Estimates, from a fitted model

For each compound: ML-estimated band gap energy [eV]; ML-estimated thermal conductivity [W/(m K)]; ML-estimated volume per atom [Å³/atom]
Na₀.₀₁CaVAg₀.₉₉O₄, 2.9, 1.77, 13.89
Ga₁₀Pb₆O₂₁, 3.7, 2.63, 15.38
LaN₄.₈₅O₀.₁₅Si₃, 4.6, 8.4, 11.94
Zn0.95Mn0.05MoO4, 3.4, 2.21, 14.21
Sn₀.₈₅Ge₀.₁₅Se₂, 1.6, 1.63, 28.2
Ba₂ZnP₂, 1.3, 1.28, 28.9
BiAg6Se6, 0.56, 0.234, 23.2
CsSrH₃, 4.5, 2.35, 22.9
Zn₂Al₁₀O₁₇, 7.3, 9.1, 9.45
In1.45Ga0.55HgSe4, 1.6, 0.95, 27.2
RbCeSe₃, 1.6, 1.08, 31.4
InBi2S4I (C2/m), 1.5, 0.65, 26.0
CdBiSO, 1.4, 1.14, 19.89
Gd₂.₁Nd₄.₉YO₁₂, 5.0, 2.27, 15.71
EuZnGeSe4, 2.2, 1.17, 26.3
Zn₂SSeO₇, 5.2, 1.51, 12.61